Machine-learning estimates, not calculations

Calculations on Mg (10-11) [P6₃/mmc] on top of WP₂ (021) [Cmc2₁] with ML-predicted r2SCAN+rVV10 yield an interface separation energy of 1.98 J m-2.